GaTi₅(TaO₄)₆ (P1) | ML-r2SCAN+U | shear modulus 76 GPa
amorphous yttrium-hydrogen (77 at.% Y and 23 at.% H, 2.521 g/cc) | ML-r2SCAN+rVV10 (remark: a learned potential made the glass) | formation energy -0.12 eV/atom
CdSe₀.₅₆₂₅S₀.₄₃₇₅/In₀.₅₆₂₅Al₀.₀₆₂₅Ga₀.₃₇₅As (substrate: GaSb(110)) | ML-HSE06+SOC (remark: this method failed a lab check) | hole barrier from the first layer into the second -1.06 eV
Zn2AsN3 (Imm2), (100) surface | ML-RPBE | adsorption energy of N by RPBE 2.37 eV
C₁₈H₂₀N₂O₆Ni₂ (C2) | ML-DFT-HSE06 | predicted band gap 3.97 eV
orthorhombic PbO(100) on antifluorite Li₂O(111) | ML-r2SCAN+rVV10 with HSE06 band edges | valence offset (film less substrate) -0.29 eV
CaGa₂C₂ (P3̄m1), Ga–Ca antisite pair, charge: 0 | ML-DFT-r2SCAN | energy to exchange two nearby atoms 4.55 eV
hexagonal Li₃P(0001) with a fcc Pd(100) overlayer | ML-r2SCAN+rVV10 (remark: this method failed a lab check) | work of separation 2.09 J/m²
YZnInTe3 (Pnma), Ge on Te's site, in the growth that favours it most | ML-r2SCAN+rVV10 with HSE06 band edges (remark: further charges may be stable) | formation energy with Fermi level in mid gap 1.54 eV
TaRh₃/BAs(110) stack | ML-r2SCAN with HSE06 band edges (remark: this method failed a lab check) | electron barrier 1.46 eV
a-Si₂₅.₇Mg₇.₁Ti₂.₉O₆₄.₃ | ML-DFT-r2SCAN (remark: a learned potential made the glass) | formation energy -2.93 eV/atom
interface between Sc(0001) and Al-terminated Ti₃AlC₂(0001) | ML-r2SCAN+rVV10 (remark: this method failed a lab check) | work of separation 3.03 J/m²